Surrogate-model predictions

According to ML-estimated HSE06, the Mn–S complex (Mn_{i}–S_{O}) in alpha-Al2O3 (R-3c, No. 167) has a pairing energy ((S_{O}–Mn_{i})^{••} formed from S_{O}^{×} + Mn_{i}^{••}, positive if bound) of 0.45 eV.
At the surrogate HSE06 level, the C–Na complex (C_{i}–Na_{C}) in 4H-SiC shows a pairing energy ((Na_{C}–C_{i})^{••} formed from Na_{C}^{•} + C_{i}^{•}, positive if bound) of 3.39 eV.